Machine-learning estimates, not calculations

{"compound": "I4/mmm Sr3Ti2O7(001) on Pmc21 AlInN2(010) [wurtzite (10-10)]", "method": "ML-estimated r2SCAN+rVV10", "work of separation [J/m^2]": 1}
{"compound": "film of hexagonal NdGa₂(10-12) on tetragonal SnO(001)", "method": "ML-estimated r2SCAN+rVV10", "remark": "this method failed a lab check: work of separation", "work of separation [J/m^2]": 1}
{"compound": "I4/mcm Co2B(110) on P6/mmm ThNi2(0001)", "method": "ML-estimated r2SCAN+rVV10", "work of separation [J/m^2]": 5.6}
{"compound": "film of cubic NbIr₃(110) on cubic ZnSe(110)", "method": "ML-estimated r2SCAN+rVV10", "remark": "this method failed a lab check: work of separation", "work of separation [J/m^2]": 2.4}
{"compound": "Fd-3m ScNi2(100) on Fm-3m Al(111)", "method": "ML-estimated r2SCAN+rVV10", "work of separation [J/m^2]": 3.8}
{"compound": "R-3m Sb(01-15) on Cmcm ZrSi(001)", "method": "ML-estimated r2SCAN+rVV10", "work of separation [J/m^2]": 1.5}
{"compound": "Pm-3m VIr3(100) on P63/mmc V2AlC(0001)", "method": "ML-estimated r2SCAN+rVV10", "work of separation [J/m^2]": 6.3}
{"compound": "P21/m NbSe3(001) on Fm-3m HgF2(110)", "method": "ML-estimated r2SCAN+rVV10", "remark": "this method failed a lab check: work of separation", "work of separation [J/m^2]": 1}